A fitted model's guesses for materials that may not exist (not calculations):

According to ML-r2SCAN, La2GaP3Pt3Rh in R3m, no. 160 has a plasma energy of 3.69 eV. At the ML-r2SCAN+rVV10 level, Sm2SbI2 in P-3m1, no. 164 shows a plasma energy of 2.98 eV. At the ML-r2SCAN level, La6InZn2 in Immm, no. 71 shows a plasma energy of 1.65 eV. According to ML-r2SCAN, Sr5Cu2Ga in I4/mcm, no. 140 has a plasma energy of 2.05 eV. At the ML-r2SCAN level, Sr5SiSn2 in I4/mmm shows a plasma energy of 1.19 eV. According to ML-r2SCAN, Hf3TaTi3Zn2Si2N2 in P3m1, no. 156 has a plasma energy of 2.53 eV. According to ML-r2SCAN, Mn3NP in Cmcm, no. 63 has a plasma energy of 1.96 eV. At the ML-r2SCAN level, BiNi12 in R-3, no. 148 shows a plasma energy of 3.45 eV. At the ML-r2SCAN level, Ba2NiRhSn4 in Amm2, no. 38 shows a plasma energy of 3.75 eV. According to ML-r2SCAN, CaLa3ZnAu3 in P21/c, no. 14 has a plasma energy of 2.34 eV. According to ML-r2SCAN, NiCuAl3 in P2/m, no. 10 has a plasma energy of 5.63 eV. According to ML-r2SCAN, from the Fermi surface, TaMoN2 in P-6m2, no. 187 has an average Drude plasma frequency of 5.76 eV.